| Formula | Symmetry | Functional | Predicted band gap [eV] |
|---|---|---|---|
| monoclinic AcCu8In7O16 | P2/m, #10 | ML-HSE | 1.8 |
| cubic K4Pt5F6Cl12 | P4_332, #212 | ML-HSE | 2.5 |
| monoclinic Cs20BiP3S16F8 | Cm, #8 | ML-HSEsol | 2.6 |
| monoclinic Th2Al3Se3S2O12F7 | P2_1, #4 | ML-HSE | 5.7 |
| monoclinic Sc3InS6 | C2/c, #15 | ML-HSE | 2.2 |
| orthorhombic Y2OBr3 | P2_12_12_1, #19 | ML-HSE | 1.8 |
| BaTeSe2 | C222 | ML-HSE | 0.8 |
| monoclinic MnCe2NpC5 | P2_1, #4 | ML-HSE | 0.1 |
| triclinic Mn9CuAg2Pd12F4 | P1, #1 | ML-HSE | 0.0 |
| rhombohedral BiAl3O6 | R3, #146 | ML-HSE | 4.4 |
| orthorhombic Ca3B2N4 | P2_12_12_1, #19 | ML-HSE | 4.1 |
| HgNiPuO6 | C2/c | ML-HSE | 2.1 |
| triclinic CuFe13Mo14O77 | P1, #1 | ML-HSE | 1.7 |
| rhombohedral Ga7SnAs3S4 | R3m, #160 | ML-HSE | 1.1 |
| orthorhombic Pd2AuF11 | Ibam, #72 | ML-HSE | 2.4 |
| CsNiAl | I-42m | ML-HSE | 0.0 |